Within ML-r²SCAN, the (100) surface of Ni2AlSi3 (nickel aluminum silicide) [C2221, No. 20] is found to have a surface energy of 1.7 J/m². Pm (0001) [P63/mmc] on top of lithium antimonide (110) [Fm-3m], fit 2 was studied in ML-r2SCAN+rVV10 with HSE06 band edges (remark: this method failed a lab check; 4f levels left out), where its electron barrier equals 0.2 eV. K2Al2O(PO4)2 [P-1, No. 2] was studied in ML-r²SCAN, where its hole mass equals 11 m_e. Within ML-r²SCAN, Ca4Sc2Mo12PtW10 [Immm, No. 71] is found to have a predicted band gap of 0.0 eV. HfTi2Ta [P4/mmm] was studied in ML-GGA-PBEsol, where its shear modulus equals 40 GPa. a-As0.14Te0.32Se0.54 was studied in ML-r2SCAN+rVV10 (remark: a learned potential made the glass), where its formation energy equals 0.1 eV/atom. Within ML-r²SCAN, Sc3TiW6Si8 (scandium titanium tungsten silicide) [P21, No. 4] is found to have a shear modulus of 119 GPa. the Mg-terminated magnesium diboride (0001)/ruthenium aluminide (110) interface was studied in ML-r2SCAN+rVV10 (remark: this method failed a lab check), where its work of separation equals 3.2 J/m². Within ML-r²SCAN, SrLaMg2Rh intermetallic [P4/mmm, No. 123] is found to have a formation energy of -0.3 eV per atom. Within ML-r²SCAN, zinc in rhodium at 600 K is found to have a free energy of segregation to grain boundaries of -0.2 eV. a-Sn0.8Si0.08In0.07Zr0.05O1.96 was studied in ML-r²SCAN (remark: a learned potential made the glass), where its static dielectric constant equals 14. Within ML-r2SCAN+rVV10 with HSE06 band edges, a hafnium germanate (001) [I41/a]/tin dioxide (101) [P42/mnm] heterostructure is found to have a valence offset (film less substrate) of -0.5 eV. Within an ML model of the study of a defect (r2SCAN, against HSE06's band edges), substitutional Cu on the Cd site (Cu(Cd)) in BeCdSi2As4 [I-4, No. 82] (remark: further charges may be stable) is found to have a defect's formation energy in mid-gap, under the growth that favours it of -0.2 eV. the zirconium monosilicide (210)/scandium trialuminide (111) interface was studied in ML-r2SCAN+rVV10 (remark: this method failed a lab check), where its work of separation equals 2.4 J/m². ScSbO4 [P21212, No. 18] was studied in ML-HSE, where its predicted band gap equals 4.4 eV. GePo [R3m, No. 160] was studied in ML-r2SCAN+rVV10, where its bulk modulus equals 36 GPa. La2CrO5 [Pnma] was studied in ML-r2SCAN+U, where its hole mass equals 8 m_e. ZnHfWO6 (zinc hafnium tungsten oxide) [R3, No. 146] was studied in ML-r²SCAN, where its shear modulus equals 66 GPa. Within ML-r²SCAN, Pd5GaTe (palladium gallium telluride) [P4/mmm, No. 123] is found to have a resistivity at 300 K of 29 μΩ cm. Within ML-r2SCAN+rVV10, single-layer MoSSe (S side down)/aluminum (100) is found to have a unrelaxed work of separation of 0.5 J/m². Within ML-HSE, a Bi-on-Cd antisite defect (Bi(Cd)) in CdBiO4·H2O [P-1, No. 2] (remark: further charges may be stable) is found to have a transition level above valence band (0/-1) of 2.5 eV. Within ML-r²SCAN, MnRhAs2 [P-3m1] is found to have a plasma frequency of 4.7 eV. Within ML-r2SCAN+rVV10, KLa2ThSb2Te2 [R-3m, No. 166] is found to have a bulk modulus of 45 GPa. an In0.1875Al0.5Ga0.3125N/InAlN (In content 37.5%) heterostructure, (0001) orientation, at the in-plane lattice constant of ZnO was studied in ML-HSE06 + SOC (remark: this method failed a lab check), where its electron barrier from the first layer into the second equals -0.4 eV. Hf3Nb3Ir2C2 (hafnium niobium iridium carbide) [P2, No. 3] was studied in ML-r2SCAN, from the Fermi surface, where its mean plasma frequency equals 2.6 eV. The (151) surface of Cu7Zn4Ge (copper zinc germanide) [Cmmm, No. 65] was studied in ML-RPBE, where its adsorption energy of O by RPBE equals 0.6 eV. Sc3Al2Cr5Se8O12 [P-4] was studied in ML-r2SCAN+U, where its predicted band gap equals 0.0 eV. Ba3Sc2ZnGa9Au4(10-11) surface [P-3m1, No. 164] was studied in ML-r²SCAN, where its work function equals 3.3 eV. The (110) surface of Al2V2O7 [C2/c] (from the bulk band edges) was studied in ML-r2SCAN+U, where its ionization potential equals 5.7 eV. Within ML-r2SCAN+rVV10 with HSE06 band edges, Mo3Al2C (100) [P4132] on top of Ca4Sb2O (001) [I4/mmm] (remark: this method failed a lab check) is found to have an electron barrier of 0.6 eV. Within ML-r2SCAN+rVV10 with HSE06 band edges, a magnesium chloride (0001) [P-3m1]/magnesium oxide (100) [Fm-3m] heterostructure, fit 2 is found to have a valence offset (film less substrate) of -2.9 eV. Within ML-r²SCAN, a neutral vanadium vacancy (Vac(V)) in V12Sn3As (vanadium tin arsenide) [Pmmm, No. 47] (at the V-rich extreme) is found to have a formation energy of 1.4 eV.